Rough figures, taken from calculations and perturbed at random

## polar orthorhombic HfO2, La at a site normally held by Hf with the Ta_Hf substitutional defect as its nearest neighbour
approximate HSE06 results
binding energy associated with La_Hf(-1) + Ta_Hf(-2) → La_Hf–Ta_Hf(-3): 0.35 eV

## hafnon (HfSiO4), complex of Ti at a Hf site and a V_Hf vacancy
approximate HSE06 results
remark: the host may rearrange around Ti_Hf–v_Hf(+2); the host may rearrange around v_Hf(+2)
binding energy (positive if they attract) (Ti_Hf(0) + v_Hf(+2) → Ti_Hf–v_Hf(+2)): 0.49 eV